interface of Hg0.3125Zn0.375Cd0.3125S with Si1−xGex (x = 0.625), strained to Si0.75Ge0.25 (001) by ML-HSE06 + SOC (remark: this method failed a lab check) → electron barrier from the first layer into the second 0.60 eV
interface of AlSb with In0.625Ga0.375As0.8125Sb0.1875, strained to InAs (001) by ML-HSE06 + SOC (remark: this method failed a lab check) → hole barrier from the first layer into the second -0.01 eV
Zr5Pt6As5 (I-4m2) by ML-r2SCAN meta-GGA → shear modulus 51 GPa
Mg2Y/AlAs(001) by ML-r2SCAN meta-GGA → interface energy -0.67 J/m²
Gd2Ge2O7 (Fd-3m) by ML-HSE06, on the structure from r2SCAN → electronic permittivity in HSE06 4.02
C8H9NS (P21/c) by ML-HSE06 hybrid DFT → predicted band gap 3.94 eV
Li2CeN2(0001) [P-3m1]/CuInS2(101) [I-42d] junction by ML-r2SCAN+rVV10 with HSE06 band edges → valence offset (film less substrate) 0.27 eV
bilayer Ta2CuS4 by ML-r2SCAN+rVV10 (remark: this method failed a lab check) → work of separation 0.400 J/m²
MgNiAl2 (Pnma) by ML-r2SCAN meta-GGA → predicted band gap 0.00 eV
non-crystalline Te0.46Ti0.28As0.26 by ML-r2SCAN+rVV10 (remark: a learned potential made the glass) → density 5.18 g/cm³
Li3FeN2 (Pmna), (120) surface by ML-r2SCAN meta-GGA → ionization energy 2.73 eV
VIr3 on GaN(10-10) by ML-r2SCAN meta-GGA → interface energy 2.37 J/m²
AgSnI3 (R3c), (10-10) facet by ML-r2SCAN+rVV10 → surface energy 0.20 J/m2
CaGdZrScMoS9 (P-1) by ML-r2SCAN meta-GGA → bulk modulus 42.7 GPa
LaTiCdBi3O9 (C2/m) by ML-r2SCAN+U, with HSE06's ε∞ → static permittivity 49.4
Ag with Hf in solid solution (900 K) by ML-r2SCAN meta-GGA → free energy of segregation to grain boundaries -0.08 eV